Read every value below as a machine-learned estimate of what the stated method would give, not as a calculation or measurement. Some random noise has been added.

In estimated HSE06, the pair binding energy associated with the first-neighbour pair formed by the Ga vacancy and one Pd atom in place of a host In atom in In0.5Ga0.5As, with In and Ga in alternate (001) planes (the real alloy is mostly random) (remark: all defects neutral) is 0.03 eV.
The binding energy (drop in energy from two distant neutral defects to one neutral pair) that estimated HSE06 assigns to the Cu interstitial with Fe at a site normally held by B as its nearest neighbour in BN (F-43m) is 3.04 eV.
Turning to Zn occupying one B site directly beside an empty B lattice site in BN (F-43m), the estimated HSE06 neutral complex binding energy amounts to 1.9 eV.
For a system consisting of GaP (F-43m) containing a single B atom replacing Ga and an interstitial O atom as nearest neighbours, the estimated HSE06 defect binding energy (pair and separate parts all uncharged, positive means bound) is 0.9 eV.
